Estimates for ideal, clean interfaces

Pt6Si5(001) deposited on Cu(100) was studied in ML-r²SCAN+rVV10, where its work of separation equals 3.25 J m⁻².
Within ML-r²SCAN+rVV10, NbSe3(001) deposited on rhombohedral InSe(0001) (remark: this method failed a lab check: work of separation) is found to have a work of separation of 0.26 J m⁻².
R-3m RbLuSe2(10-14) on Fm-3m K2S(110) was studied in ML-r²SCAN+rVV10, where its work of separation equals 0.43 J m⁻².
ScPt(111) deposited on Fe(110) was studied in ML-r²SCAN+rVV10, where its work of separation equals 3.25 J m⁻².
HoMg(110) deposited on HfS2(0001) was studied in ML-r²SCAN+rVV10 (remark: this method failed a lab check: work of separation), where its work of separation equals 1.64 J m⁻².
Within ML-r²SCAN+rVV10, TeO3(01-12) deposited on SiO2(001) [P4_12_12] is found to have a work of separation of 3.32 J m⁻².
Ag(111) deposited on SbI3(01-12) was studied in ML-r²SCAN+rVV10 (remark: this method failed a lab check: work of separation), where its work of separation equals 0.7 J m⁻².
Within ML-r²SCAN+rVV10, P41212 Ti5Si4(001) on Fd-3m LiZn(100) is found to have a work of separation of 2.37 J m⁻².
Within ML-r²SCAN+rVV10, TaN(10-11) [P-62m] deposited on Ag2ZnSnS4(001) (remark: this method failed a lab check: work of separation) is found to have a work of separation of 1.22 J m⁻².
BaPd(010) deposited on HgCdTe2(001) [zincblende (100)] was studied in ML-r²SCAN+rVV10 (remark: this method failed a lab check: work of separation), where its work of separation equals 1.47 J m⁻².
Within ML-r²SCAN+rVV10, Fe(110) on La2SiO5(−101) (X1 oxyorthosilicate structure) (remark: this method failed a lab check: a work of adhesion's change between two substrates) is found to have a work of separation of 1.34 J m⁻².
Within ML-r²SCAN+rVV10, NbIr3(110) deposited on Bi2In4S9(001) (remark: this method failed a lab check: work of separation) is found to have a work of separation of 2.82 J m⁻².
Within ML-r²SCAN+rVV10, ErAs(100) deposited on ScPt3(111) is found to have a work of separation of 2.46 J m⁻².
Within ML-r²SCAN+rVV10, Pm-3m CsBr(110) on Fmmm Cs2P3(100) is found to have a work of separation of 0.22 J m⁻².
Ba2ZrS4(001) deposited on cubic GaN(100) was studied in ML-r²SCAN+rVV10, where its work of separation equals 1.05 J m⁻².
Within ML-r²SCAN+rVV10, NiSi3P4(102) deposited on ScNbO4(110) is found to have a work of separation of 1.21 J m⁻².
P63/mmc Er(10-10) on Fd-3m Si(111) was studied in ML-r²SCAN+rVV10 (remark: this method failed a lab check: work of separation), where its work of separation equals 3.19 J m⁻².
Ra(100) deposited on AlGaN2(100) [wurtzite (11-20)] was studied in ML-r²SCAN+rVV10 (remark: this method failed a lab check: work of separation), where its work of separation equals 1.27 J m⁻².
ZrSi(010) deposited on cubic TaN(100) was studied in ML-r²SCAN+rVV10, where its work of separation equals 2.38 J m⁻².
NbAu2(11-20) deposited on rhombohedral LaAlO3(01-12) was studied in ML-r²SCAN+rVV10 (remark: this method failed a lab check: work of separation), where its work of separation equals 1.66 J m⁻².
Rh(001) on ZrN(001) (rock salt structure) was studied in ML-r²SCAN+rVV10 (remark: this method has passed no lab check, and failed one on pairs that react), where its work of separation equals 3.89 J m⁻².
Within ML-r²SCAN+rVV10, a Ce(111)/TiSi-terminated Ti5Si3(0001) (Mn5Si3 structure) stack (remark: this method has passed no lab check, and failed one on pairs that react) is found to have a work of separation of 2.72 J m⁻².
PrMg(110) deposited on Nb4O5(100) was studied in ML-r²SCAN+rVV10, where its work of separation equals 2.79 J m⁻².
Mo3Si(110) deposited on TbAs(100) was studied in ML-r²SCAN+rVV10, where its work of separation equals 2.77 J m⁻².
Within ML-r²SCAN+rVV10, LaGa2(10-12) deposited on Co2FeAl(110) is found to have a work of separation of 2.49 J m⁻².
Within ML-r²SCAN+rVV10, Pmn21 WTe2(001) on Imma BaAg2(011) is found to have a work of separation of 0.79 J m⁻².
R-3m RbLuS2(0001) on Fm-3m CaO(100) was studied in ML-r²SCAN+rVV10, where its work of separation equals 0.16 J m⁻².
Pm-3m LaSn3(100) on Pm-3m Ca3PN(100) was studied in ML-r²SCAN+rVV10 (remark: this method failed a lab check: work of separation), where its work of separation equals 1.43 J m⁻².
Within ML-r²SCAN+rVV10, a Hf(0001)/NaCl(001) (rock salt structure) stack (remark: this method failed a lab check: a work of adhesion's change between two substrates) is found to have a work of separation of 0.54 J m⁻².
Zr2Se(100) deposited on LaNi2(110) was studied in ML-r²SCAN+rVV10, where its work of separation equals 2.16 J m⁻².
GaSb(111)A deposited on hexagonal CdSe(0001)A was studied in ML-r²SCAN+rVV10, where its work of separation equals 0.91 J m⁻².
Within ML-r²SCAN+rVV10, Pa-3 CuS2(100) on Fm-3m Pt(111) is found to have a work of separation of 1.97 J m⁻².